Mg4HfN4 (Pbam, #55) (temperature: 300) was studied in ML-r2SCAN, where its mean lattice thermal conductivity with one isotope of each element at 300 K by the Boltzmann equation in r2SCAN equals 7.5 W/(m K).

Cr(CN2)Cl (P21/m, #11) (300 K) was studied in ML-r2SCAN, where its isotopically pure lattice thermal conductivity equals 8.1 W/(m K).

Within ML-r2SCAN, Li2CrO4 (R-3, #148) (300 K) is found to have an isotopically pure lattice thermal conductivity of 3.15 W/(m K).

Sc2O2S (P-3m1, #164) (300 K) was studied in ML-r2SCAN, where its isotopically pure lattice thermal conductivity equals 15.0 W/(m K).

RbGaGe7P2 (P21/c, #14) was studied in ML-r2SCAN, where its mean lattice thermal conductivity with one isotope of each element at 300 K by the Boltzmann equation in r2SCAN equals 5.5 W/(m K).

Within ML-r2SCAN+rVV10, Na3Be3Tl3I8Br4 (C2221, #20) (temperature: 300) is found to have a mean lattice thermal conductivity with one isotope of each element at 300 K by the Boltzmann equation in r2SCAN of 0.240 W/(m K).

LiBe2NbO4 (Pm, #6) (300 K) was studied in ML-r2SCAN+U, where its isotopically pure lattice thermal conductivity equals 23.7 W/(m K).

Cd2ZnPuO6 (R3) (at 300 K) was studied in ML-r2SCAN, where its isotopically pure lattice thermal conductivity equals 2.47 W/(m K).

Within ML-r2SCAN+rVV10, Cs2Mg2Te3 (C2/c, #15) is found to have a mean lattice thermal conductivity with one isotope of each element at 300 K by the Boltzmann equation in r2SCAN of 0.53 W/(m K).

GdCuO3 (Pbcm, #57) (300 K) was studied in ML-r2SCAN, where its isotopically pure lattice thermal conductivity equals 9.9 W/(m K).

Within ML-r2SCAN, BiSbSiO6 (P312, #149) (300 K) is found to have an isotopically pure lattice thermal conductivity of 7.0 W/(m K).

Within ML-r2SCAN, TlInMo2O8 (Pnma, #62) is found to have a mean lattice thermal conductivity with one isotope of each element at 300 K by the Boltzmann equation in r2SCAN of 0.78 W/(m K).

RaMnO2 (I-42d, #122) (300 K) was studied in ML-r2SCAN+U, where its isotopically pure lattice thermal conductivity equals 2.17 W/(m K).

ordered Sr2PaSb1.5P1.5 (Fdd2, #43) (300 K) was studied in ML-r2SCAN+rVV10, where its isotopically pure lattice thermal conductivity equals 2.65 W/(m K).

Within ML-r2SCAN, CaNb2O6 (P21/c, #14) (300 K) is found to have an isotopically pure lattice thermal conductivity of 4.6 W/(m K).

Within ML-r2SCAN, ZnSc2O4 (Fd-3m) (at 300 K) is found to have an isotopically pure lattice thermal conductivity of 15.2 W/(m K).